These calculated values have been blurred a little, so none is exact

SiC (F-43m), vacancy-mediated Bi diffusion, 3C, on Si's site, paired with a vacancy of Si, charge -1, unpaired electrons: 2 by approximate HSE06 (remark: The final single points moved r2SCAN's barrier by +0.19 eV, so it depends on the k-points, or on which electronic state a run finds; At the lowest form or the saddle a carrier is only weakly bound, and spreads over much of the supercell; In HSE06 the form with 0 unpaired electrons is 0.09 eV lower, and its own barrier is 4.93 eV) → energy barrier for diffusion (excluding formation) (in all three dimensions) 4.72 eV
GeO2 (P3121), Pt(i) [0], α-quartz by approximate r2SCAN → migration barrier (along [0 0 1]) 0.61 eV
rhombohedral LiTaO3, interstitial Sn atom in the +2 charge state by approximate r2SCAN → migration barrier (in all three dimensions) 3.74 eV
ZnSe, interstitial Cl, q = +1, zinc-blende by approximate HSE06 → energy barrier for diffusion (excluding formation) (in all three dimensions) 0.85 eV